Surrogate-model predictions

ML-estimated HSE06 predicts that Si substituting for N next to Zr in place of one Al atom in wurtzite AlN (P63mc) (remark: shallow levels aren't counted) has a position of the +2/+1 level above the VBM of 1.55 eV.

estimated HSE06 predicts that one La atom in place of a host Hf atom adjacent to Nb substituting for Hf in polar orthorhombic HfO2 (remark: shallow levels aren't counted) has a ε(+2/+1) referenced to the valence band edge of 0.45 eV.

ML-predicted HSE06 predicts that C on the N sublattice next to B occupying one Si site in β-Si3N4 (remark: shallow levels aren't counted) has a thermodynamic charge transition level (-1/-2) from the valence band of 3.25 eV.

ML-estimated HSE06 predicts that the Co_i defect next to Pd at a site normally held by Si in diamond cubic Si (remark: shallow levels aren't counted) has a +1/0 ionization level above the VBM of 0.48 eV.